ML estimates for real and hypothetical materials (not calculations):

Q: What does an ML model of a dielectric-dependent hybrid+SOC give for the junction between La0.5Bi0.5Al0.75Sc0.25O3 and LaYO3, (001) orientation, at the in-plane lattice constant of LaScO3 (remark: this method failed a lab check)?
A: The conduction band step from La0.5Bi0.5Al0.75Sc0.25O3 to LaYO3 is 2.52 eV.

Task: estimate the ML model of a dielectric-dependent hybrid+SOC result for AgNbO3/PbHf0.25Ti0.75O3 on Sr0.5Ca0.5HfO3(001) (remark: this method failed a lab check).
Answer: conduction band step from AgNbO3 to PbHf0.25Ti0.75O3 0.44 eV

Q: What does an ML model of a dielectric-dependent hybrid+SOC give for β-Al1.25In0.25Ga0.5O3/β-Al0.5In0.25Ga1.25O3 on β-Ga2O3(001) (remark: this method failed a lab check)?
A: The conduction band step from β-Al1.25In0.25Ga0.5O3 to β-Al0.5In0.25Ga1.25O3 is -0.46 eV.

Q: What does an ML model of a dielectric-dependent hybrid+SOC give for the junction between β-Al0.5In0.25Ga1.25O3 and β-Al0.75Ga1.25O3, (010) orientation, at the in-plane lattice constant of β-Al1.25Ga0.75O3 (remark: this method failed a lab check)?
A: The conduction band step from β-Al0.5In0.25Ga1.25O3 to β-Al0.75Ga1.25O3 is 0.66 eV.

Q: What does an ML model of a dielectric-dependent hybrid+SOC give for the junction between β-Al0.75Ga1.25O3 and β-Al0.75In0.5Ga0.75O3, (001) orientation, at the in-plane lattice constant of β-Al0.75Ga1.25O3 (remark: this method failed a lab check)?
A: The conduction band step from β-Al0.75Ga1.25O3 to β-Al0.75In0.5Ga0.75O3 is -0.69 eV.

Task: estimate the ML model of a dielectric-dependent hybrid+SOC result for the junction between BiScO3 and PbHf0.25Sn0.75O3, (001) orientation, at the in-plane lattice constant of BiScO3 (remark: this method failed a lab check).
Answer: conduction band step from BiScO3 to PbHf0.25Sn0.75O3 -0.19 eV

Task: estimate the ML model of a dielectric-dependent hybrid+SOC result for the junction between PbZr0.25Sn0.75O3 and NaTaO3, (001) orientation, at the in-plane lattice constant of KTaO3 (remark: this method failed a lab check).
Answer: conduction band step from PbZr0.25Sn0.75O3 to NaTaO3 0.06 eV

Q: What does an ML model of a dielectric-dependent hybrid+SOC give for the junction between β-Al0.5In0.25Ga1.25O3 and β-AlGaO3, (−201) orientation, at the in-plane lattice constant of β-Al0.5Ga1.5O3 (remark: this method failed a lab check)?
A: The conduction band step from β-Al0.5In0.25Ga1.25O3 to β-AlGaO3 is 0.60 eV.

Task: estimate the ML model of a dielectric-dependent hybrid+SOC result for the junction between CaSnO3 and BiSc0.75In0.25O3, (001) orientation, at the in-plane lattice constant of YInO3 (remark: this method failed a lab check).
Answer: conduction band step from CaSnO3 to BiSc0.75In0.25O3 0.38 eV

Q: What does an ML model of a dielectric-dependent hybrid+SOC give for the junction between β-Al0.25Ga1.75O3 and β-Lu2O3, (001) orientation, at the in-plane lattice constant of β-AlGaO3 (remark: this method failed a lab check)?
A: The conduction band step from β-Al0.25Ga1.75O3 to β-Lu2O3 is 1.54 eV.

Task: estimate the ML model of a dielectric-dependent hybrid+SOC result for the junction between K0.5Ag0.5NbO3 and NaNbO3, (001) orientation, at the in-plane lattice constant of SrZr0.5Sn0.5O3 (remark: this method failed a lab check).
Answer: conduction band step from K0.5Ag0.5NbO3 to NaNbO3 0.14 eV

Q: What does an ML model of a dielectric-dependent hybrid+SOC give for the junction between β-Al0.75In0.25GaO3 and β-Al1.5Ga0.5O3, (001) orientation, at the in-plane lattice constant of β-Al0.75Ga1.25O3 (remark: this method failed a lab check)?
A: The conduction band step from β-Al0.75In0.25GaO3 to β-Al1.5Ga0.5O3 is 0.93 eV.

Q: What does an ML model of a dielectric-dependent hybrid+SOC give for the junction between K0.5Na0.5SbO3 and BiSc0.25In0.75O3, (001) orientation, at the in-plane lattice constant of AgNbO3 (remark: this method failed a lab check)?
A: The conduction band step from K0.5Na0.5SbO3 to BiSc0.25In0.75O3 is 2.87 eV.

Task: estimate the ML model of a dielectric-dependent hybrid+SOC result for the junction between AgNbO3 and La0.5Bi0.5Al0.5Ga0.5O3, (001) orientation, at the in-plane lattice constant of SrTiO3 (remark: this method failed a lab check).
Answer: conduction band step from AgNbO3 to La0.5Bi0.5Al0.5Ga0.5O3 1.44 eV

Q: What does an ML model of a dielectric-dependent hybrid+SOC give for SrZrO3/LaGa0.75Sc0.25O3 on NdScO3(001) (remark: this method failed a lab check)?
A: The conduction band step from SrZrO3 to LaGa0.75Sc0.25O3 is 0.84 eV.

Q: What does an ML model of a dielectric-dependent hybrid+SOC give for the junction between β-Al0.25In0.25Ga1.5O3 and β-In0.25Ga1.75O3, (001) orientation, at the in-plane lattice constant of β-Al0.5Ga1.5O3 (remark: this method failed a lab check)?
A: The conduction band step from β-Al0.25In0.25Ga1.5O3 to β-In0.25Ga1.75O3 is -0.18 eV.